Calculated results with some random noise added

Task: estimate the approximate HSE06 result for the (Ti_Hf–Liᵢ) defect complex in monoclinic hafnia.
Answer: (+2/+1) defect level above the top of the valence band 0.89 eV